All results below come from a machine-learned surrogate that estimates what the named method would give; none is a calculation or measurement. Some random noise has been added.

For Se on a host lattice site at the Si(001) face beneath a layer of NiZn (remark: an idealized interface), the ML-estimated r2SCAN bulk-to-interface transfer energy (dopant energy at the best interface site minus that in the semiconductor) is -1.3 eV.
If ML-estimated HSE06 is used for Pt at a site normally held by Sc paired with a single C atom replacing O at nearest-neighbour distance in bixbyite Sc2O3, the resulting defect-pair binding energy (all species neutral, positive for attraction) is about 1.9 eV.
With exchange and correlation described by ML-estimated r2SCAN, the segregation energy (energy change on moving the dopant from inside the semiconductor to its most stable interface site) for the Li interstitial sitting between the NiB (relaxed from COD 9008947) film and the Si(110) surface (remark: an idealized interface) is -0.7 eV.
Note that the ML-estimated r2SCAN+rVV10 relaxed adhesion energy (work per area to split the interface, minimized over which surface keeps the impurity) for the Pd(001)/polar orthorhombic hafnia-type HfO2(210) interface with 7.0 atoms of C per square nanometre (remark: this method failed a lab check: a work of adhesion's change between two substrates) is 0.8 J/m2.
The table lists the ML-estimated r2SCAN+rVV10 relaxed adhesion energy (work per area to split the interface, minimized over which surface keeps the impurity) for the Pb(001)/ζ-Fe2N-type Mo2C(111) boundary decorated with C at 4.1 atoms per nm² (remark: this method has passed no lab check, and failed one on pairs that react) as about 1.4 J/m2.
